Sr24Hf5ZrO36 in P-3, O vacancy, in the growth that favours it most | ML-r2SCAN with HSE06 band edges (remark: further charges may be stable) | midgap formation energy: -0.67 eV
Y2ZnS4 in Pnma, Co on Zn's site, in the growth that favours it most | ML-r2SCAN with HSE06 band edges (remark: further charges may be stable) | midgap formation energy: 0.15 eV
Li₉Mn₂P₄S₁₈ in No. 14, Fe-on-Li substitution, in the growth that favours it most | ML-r2SCAN+rVV10 with HSE06 band edges (remark: further charges may be stable) | midgap formation energy: 1.13 eV
CuTeS₂ in No. 62, N-on-Te substitution, in the growth that favours it most | ML-r2SCAN+rVV10 with HSE06 band edges (remark: further charges may be stable) | midgap formation energy: 3.05 eV
Sr2ZnPN in P21/m, N on P's site, in the growth that favours it most | ML-r2SCAN with HSE06 band edges (remark: further charges may be stable) | midgap formation energy: 1.85 eV
Sb₂AsS₂ in No. 12, interstitial B atom | an ML model of the study of a defect (r2SCAN+rVV10, against HSE06's band edges) (remark: further charges may be stable) | mid-gap defect formation energy in the most favourable chemical-potential limit: 2.08 eV
tuite (Ca₃(PO₄)₂), F-on-O substitution, in the growth that favours it most | ML-r2SCAN with HSE06 band edges (remark: further charges may be stable) | midgap formation energy: 1.40 eV
MgHf2N2Se2 in R-3m, Ag on Mg's site, in the growth that favours it most | ML-r2SCAN+rVV10 with HSE06 band edges (remark: further charges may be stable) | midgap formation energy: 1.12 eV
Ag₂GaBS₄ in No. 82, Mg-on-Ga substitution, in the growth that favours it most | ML-r2SCAN with HSE06 band edges (remark: further charges may be stable) | midgap formation energy: -0.11 eV
Ge₂SiS₆ in No. 122, vacant Ge site, in the growth that favours it most | ML-r2SCAN+rVV10 with HSE06 band edges (remark: further charges may be stable) | midgap formation energy: 1.88 eV
Mg₃SiO₅ in No. 129, vacant O site, in the growth that favours it most | ML-r2SCAN with HSE06 band edges (remark: further charges may be stable) | midgap formation energy: 0.87 eV
ScSbTe₃ in No. 62, vanadium-on-Sc substitution, in the growth that favours it most | ML-r2SCAN+rVV10 with HSE06 band edges (remark: further charges may be stable) | midgap formation energy: 0.24 eV
MgZnF₄ in No. 88, vacant Mg site, in the growth that favours it most | ML-r2SCAN with HSE06 band edges (remark: further charges may be stable) | midgap formation energy: -0.37 eV
In₆Se₇ in No. 11, P-on-Se substitution, in the growth that favours it most | ML-r2SCAN+rVV10 with HSE06 band edges (remark: further charges may be stable) | midgap formation energy: 0.52 eV
Mg2FCl3 in R-3m, interstitial Ni, in the growth that favours it most | ML-r2SCAN+rVV10 with HSE06 band edges (remark: further charges may be stable) | midgap formation energy: 2.27 eV
Ge₃ZnTe₄ in No. 215, F-on-Te substitution, in the growth that favours it most | ML-r2SCAN+rVV10 with HSE06 band edges (remark: further charges may be stable) | midgap formation energy: 1.59 eV